Output of a DFT surrogate (not simulated directly)

At the ML-r2SCAN+rVV10 level, a PdHg(110)/hexagonal CdSe(0001)A junction (remark: this method failed a lab check) shows a work of separation W_sep of 0.96 J/m².
At the ML-r²SCAN level, rhombohedral Mg3Li2 (space group R-3m) shows an intraband plasma frequency of 6.49 eV.